Approximate values from a learned model for known or invented materials (not calculations):

## AgNaRbSb (P21/m)
ML-r²SCAN+rVV10 results
conduction-band effective mass: 0.3 m0